# Properties predicted by machine learning for known or invented materials (not simulated directly)

compound	method	mass per unit volume [g/cm3]
glassy Te0.58Sb0.22Ge0.2	an ML model of a learned potential	5.80
glassy S0.52Te0.23Sb0.14Si0.11	an ML model of a learned potential	3.63
glassy silicon tantalum aluminum oxynitride (Ta/(Si+Ta+Al) = 0.41, Al/(Si+Ta+Al) = 0.09, N/(N+O) = 0.27)	an ML model of a learned potential	4.78
glassy lanthanum silicon strontium magnesium oxynitride (Si/(La+Si+Sr+Mg) = 0.4, Sr/(La+Si+Sr+Mg) = 0.12, Mg/(La+Si+Sr+Mg) = 0.04, N/(N+O) = 0.15)	an ML model of a learned potential	4.76
glassy Mg0.66Ta0.23Si0.11O1.46	an ML model of a learned potential	4.65
glassy Se0.42As0.38Si0.16Ge0.04	an ML model of a learned potential	3.78
amorphous Ga11Ge5Se84	an ML model of a learned potential	4.21
glassy As0.65Te0.35	an ML model of a learned potential	5.14
glassy Si0.52Y0.4Ti0.08O1.8	an ML model of a learned potential	3.57
amorphous S81Sc13Ti6 oxide	an ML model of a learned potential	2.96
glassy Se0.53As0.36Ge0.11	an ML model of a learned potential	4.18
glassy Se0.67Ge0.33	an ML model of a learned potential	3.93
glassy Ge0.45Se0.28Te0.17Si0.06Sb0.04	an ML model of a learned potential	4.77
glassy Se0.49Ge0.34S0.17	an ML model of a learned potential	3.67
amorphous Ge23Sb10Se67	an ML model of a learned potential	4.24
glassy Se0.9Ge0.07As0.03	an ML model of a learned potential	4.04
glassy Se0.72As0.13Sb0.11Ge0.04	an ML model of a learned potential	4.49
glassy Si0.55Al0.41Ta0.04O1.82	an ML model of a learned potential	2.62
glassy Se0.78As0.22	an ML model of a learned potential	4.18
glassy silicon yttrium titanium oxynitride (Y/(Si+Y+Ti) = 0.39, Ti/(Si+Y+Ti) = 0.05, N/(N+O) = 0.3)	an ML model of a learned potential	3.81
glassy Ga0.89Al0.11Ox	an ML model of a learned potential	4.15
glassy Se0.53Ge0.41Si0.06	an ML model of a learned potential	4.42
glassy Mg0.46Y0.43La0.11O1.27	an ML model of a learned potential	4.46
glassy La0.48Al0.27Si0.25O1.63	an ML model of a learned potential	4.63